amorphous zirconium silicon hafnium oxide (Si/(Zr+Si+Hf) = 0.14, Hf/(Zr+Si+Hf) = 0.06); ML-r2SCAN+rVV10 (remark: a learned potential made the glass); mean coordination of the cations 6.17
amorphous lanthanum magnesium aluminum oxynitride (La$_{0.57}$Mg$_{0.29}$Al$_{0.14}$O$_{1.071}$N$_{0.189}$); ML-r2SCAN+rVV10 (remark: a learned potential made the glass); mean coordination of the cations 5.44
a-In$_{0.65}$Zn$_{0.22}$Hf$_{0.08}$Ga$_{0.05}$O$_{x}$; ML-r2SCAN+rVV10 (remark: a learned potential made the glass); mean coordination of the cations 5.33
amorphous Zr77Y23 oxynitride with 5% N; ML-r2SCAN+rVV10 (remark: a learned potential made the glass); mean coordination of the cations 6.46
a-Sr$_{0.63}$Al$_{0.3}$Ti$_{0.07}$O$_{x}$; ML-r2SCAN+rVV10 (remark: a learned potential made the glass); mean coordination of the cations 5.47
amorphous aluminum silicon boron oxynitride (Al$_{0.52}$Si$_{0.42}$B$_{0.06}$O$_{1.397}$N$_{0.209}$); ML-r2SCAN+rVV10 (remark: a learned potential made the glass); mean coordination of the cations 4.15
a-In$_{0.52}$Sn$_{0.29}$Si$_{0.19}$O$_{x}$; ML-r2SCAN+rVV10 (remark: a learned potential made the glass); mean coordination of the cations 5.39
amorphous Ta67Y33 oxide; ML-r2SCAN+rVV10 (remark: a learned potential made the glass); mean coordination of the cations 6.16